Estimates from a network trained on simulations for materials that may not exist (not calculations)

With ML-r²SCAN, we obtain for LT-Mo$_{2}$ZrO$_{8}$ a static dielectric constant of 12.2.